README: all listed values are machine-learned estimates of what the stated method would give and should not be cited as calculations or measurements. Some random noise has been added.

For the first-neighbour pair formed by W on the Ge sublattice and one Ru atom in an interstitial position in Ge, the association energy (energy released on pairing, with all species neutral) at the surrogate HSE06 level of theory is 2.00 eV.
Q: What is the surrogate HSE06 binding energy (cost of moving the two defects far apart, all species neutral) for SiGe, ordered as zinc blende (the real alloy is random) with O at an interstitial site sitting right next to one Cd atom in place of a host Si atom? A: 0.0 eV.
Our surrogate HSE06 estimate of the trapping energy (energy released when the neutral cluster binds one more neutral interstitial) for the Fe interstitial trapped by the dopant-decorated vacancy S2V in Si is 2.8 eV.
Surrogate HSE06 stepwise interstitial binding energy for a single Mo interstitial trapped by a dopant-vacancy complex of composition Sn2V in germanium (remark: all defects neutral): 2.3 eV.
If you need the pair binding energy (neutral charge states, negative if unbound) for a single Se atom replacing Ge directly beside the Pd_Ge substitutional defect in germanium, surrogate HSE06 gives 1.91 eV.
As for one vanadium atom in an interstitial position with one F atom in an interstitial position as its nearest neighbour in SiGe, ordered as zinc blende (the real alloy is random), the neutral-pair binding energy with surrogate HSE06 comes out at 1.0 eV.
